Within ML-r2SCAN+rVV10 with HSE06 band edges, Sb-site Ge (Ge_{Sb}) in monoclinic SbAsO4 (space group P2_1/m) (remark: further charges may be stable) is found to have a transition level ε(0/-1) measured from the VBM of 1.92 eV. Within ML-r2SCAN+rVV10, amorphous Sn43Zn29In14S14 oxide (remark: a learned potential made the glass) is found to have a density (d) of 5.85 g/cc. crystalline MoHfN2 on amorphous Al2O3 was studied in ML-r2SCAN meta-GGA (remark: a learned potential made the glass), where its work of adhesion Wad for rigid separation equals 1.94 J/m^2. orthorhombic Nd2SiO5 (neodymium monosilicate) (space group Pnma) was studied in ML-r2SCAN meta-GGA (remark: without LO-TO splitting), where its top zone-centre optical mode equals 980 1/cm.